ML-r2SCAN+rVV10 gives Pnnm PtO2(100) on P-6m2 WC(10-11), fit 3 (remark: this method failed a lab check) a work of separation of 4.97 J/m².

ML-r2SCAN+rVV10 gives tetragonal TiAl3 (101)/hexagonal MoSe2 (0001) (remark: this method failed a lab check) a work of separation of 0.91 J/m².

ML-r2SCAN+rVV10 gives cubic La2O3 (110)/tetragonal CuGaSe2 (110), coincidence cell 2 (remark: this method failed a lab check) a work of separation of 1.34 J/m².

ML-r2SCAN+rVV10 predicts that cubic SrF2 (110)/tetragonal AgAlSe2 (101) (remark: this method failed a lab check) has a work of separation of 0.68 J/m².

ML-r2SCAN+rVV10 gives tetragonal Nb5Se4 (110)/trigonal PtSe2 (0001) (remark: this method failed a lab check) a work of separation of 0.65 J/m².

ML-r2SCAN+rVV10 gives antiperovskite Ti3InN (100)/cubic NaF (100) (remark: this method failed a lab check) a work of separation of 0.67 J/m².

ML-r2SCAN+rVV10 predicts that Pm-3m FeCo(110) on R-3m GaGeTe(0001) (remark: this method failed a lab check) has a work of separation of 0.96 J/m².

ML-r2SCAN+rVV10 predicts that monoclinic Pt5Se4 (001)/rhombohedral B (11-20), coincidence cell 2 (remark: this method failed a lab check) has a work of separation of 2.00 J/m².

ML-r2SCAN+rVV10 predicts that α2-Ti3Al (0001)/α-BiNbO4 (100) (remark: this method failed a lab check) has a work of separation of 4.02 J/m².

ML-r2SCAN+rVV10 predicts that Fm-3m NaCl(100) on Fm-3m CdO(100) (remark: this method failed a lab check) has a work of separation of 0.44 J/m².

ML-r2SCAN+rVV10 predicts that monoclinic Ba3As14 (010)/perovskite SrBiO3 (010) (remark: this method failed a lab check) has a work of separation of 1.16 J/m².

ML-r2SCAN+rVV10 gives cubic CdTe (110)/monoclinic ZrTe3 (10-1) (remark: this method failed a lab check) a work of separation of 0.27 J/m².

ML-r2SCAN+rVV10 gives P-6m2 NbN(10-10) on R-3c IrF3(11-20) (remark: this method failed a lab check) a work of separation of 1.78 J/m².

ML-r2SCAN+rVV10 gives tetragonal YSi2 (001)/orthorhombic BaAg2 (011) (remark: this method failed a lab check) a work of separation of 1.43 J/m².

ML-r2SCAN+rVV10 predicts that Fm-3m PbSe(100) on I-42d CuAlSe2(110) (remark: this method failed a lab check) has a work of separation of 0.43 J/m².

ML-r2SCAN+rVV10 gives tetragonal InPS4 (100)/hexagonal Ta4AlC3 (0001) (remark: this method failed a lab check) a work of separation of 2.78 J/m².